crystal, symmetry, system, theory, remark, result
β-Al0.75In0.5Ga0.75O3/β-AlGaO3 on β-AlIn0.25Ga0.75O3(010), -, -, an ML model of a dielectric-dependent hybrid with spin–orbit coupling, this method failed a lab check, VBO (β-Al0.75In0.5Ga0.75O3 − β-AlGaO3) 0.1 eV
1L-PtS2/WSi2(110) interface, -, -, ML-r2SCAN+rVV10 with HSE06 band edges, this method failed a lab check, n-type Schottky barrier 1.1 eV
La2NiZn7, P-4m2, (001) slab, ML-r2SCAN, -, r²SCAN adsorption energy of O -2.2 eV
ZrGe on InAlAs2(001), -, -, ML-r2SCAN with HSE06 band edges, this method failed a lab check, n-type Schottky barrier 0.5 eV